Machine-learning estimates, not calculations

P63/mmc AuSn(0001) on Cmcm ScGe(001)
functional: surrogate r2SCAN+rVV10
work per unit area to separate the interface into two free surfaces: 2.14 J/m^2

film of YB2(10-11) on Al(110)
functional: surrogate r2SCAN+rVV10
work per unit area to separate the interface into two free surfaces: 2.38 J/m^2

film of YB2(10-11) on YPt3(111)
functional: surrogate r2SCAN+rVV10
work per unit area to separate the interface into two free surfaces: 3.02 J/m^2

film of Pt2B(0001) on GaSb(110)
functional: surrogate r2SCAN+rVV10
remark: this method failed a lab check: work of separation
work per unit area to separate the interface into two free surfaces: 2.07 J/m^2

film of Li(100) on cubic ZrO2(110)
functional: surrogate r2SCAN+rVV10
remark: this method failed a lab check: work of separation
work per unit area to separate the interface into two free surfaces: 1.53 J/m^2

Cu(001) in contact with Si-terminated V3Si(111) (A15 type)
functional: surrogate r2SCAN+rVV10
remark: this method has passed no lab check, and failed one on pairs that react
reversible work per unit area to separate the interface into two free surfaces: 3.33 J/m^2

film of ZrRh3(100) on CuInSe2(101)
functional: surrogate r2SCAN+rVV10
remark: this method failed a lab check: work of separation
work per unit area to separate the interface into two free surfaces: 2.6 J/m^2

film of PtSn2(110) on LuRh2(111)
functional: surrogate r2SCAN+rVV10
work per unit area to separate the interface into two free surfaces: 2.67 J/m^2